Machine-learning estimates, not calculations

Q: What does ML-estimated HSE06 give for the first-neighbour pair formed by Se at a site normally held by N and substitutional La on the Si site in orthorhombic Si2N2O (remark: shallow levels aren't counted)?
A: The energy of the 0/-2 transition above the valence band top is 5.6 eV.

Q: What does surrogate HSE06 give for the nearest-neighbour configuration of an extra F atom between lattice sites and Nb substituting for Hf in monoclinic HfO2 (remark: shallow levels aren't counted)?
A: The transition level for +1/0 relative to the VBM is 0.9 eV.

Q: What does surrogate HSE06 give for a nearest-neighbor pair of interstitial Co and a vacant O site in monoclinic ZrO2 [P21/c] (remark: shallow levels aren't counted)?
A: The transition level above valence band (+3/+2) is 3.33 eV.

Q: What does ML-estimated HSE06 give for a Fe atom at an interstitial site beside C replacing a Si atom in 4H-SiC (remark: shallow levels aren't counted)?
A: The ε(+2/+1) referenced to the valence band edge is 0.94 eV.

Q: What does ML-estimated HSE06 give for a nearest-neighbor pair of a F_i interstitial and a Cu_Ga substitution in β-Ga2O3 (remark: shallow levels aren't counted)?
A: The +2/+1 level relative to the VBM is 0.24 eV.

Task: estimate the ML-predicted HSE06 result for the first-neighbour pair formed by the Ge_O substitutional defect and a vacancy on the O sublattice in alpha-quartz GeO2 [P3121] (remark: shallow levels aren't counted).
Answer: +1/0 thermodynamic level (from VBM) 2.65 eV

Q: What does surrogate HSE06 give for aluminum replacing an indium atom next to a K_In substitution in bixbyite In2O3 (remark: shallow levels aren't counted)?
A: The position of the -1/-2 level above the VBM is 1.45 eV.

Task: estimate the ML-estimated HSE06 result for the first-neighbour pair formed by Si on the N sublattice and one As atom in place of a host N atom in wurtzite GaN (remark: shallow levels aren't counted).
Answer: +2/+1 ionization level above the VBM 0.75 eV

Task: estimate the ML-HSE06 result for Sn on the Ca sublattice in the first coordination shell of one Cu atom in an interstitial position in fluorite CaF2 (remark: shallow levels aren't counted).
Answer: -2/-3 ionization level above the VBM 8.83 eV

Task: estimate the surrogate HSE06 result for Fe substituting for Al and As substituting for N on neighbouring sites in wurtzite AlN (remark: shallow levels aren't counted).
Answer: (+1/0) level measured from the valence band maximum 1.86 eV

Q: What does ML-predicted HSE06 give for C on O's site next to P on Zr's site in Hf0.5Zr0.5O2 in hafnia's polar orthorhombic form, with Hf and Zr in alternate (001) planes (remark: shallow levels aren't counted)?
A: The transition level for +3/-1 relative to the VBM is 3.15 eV.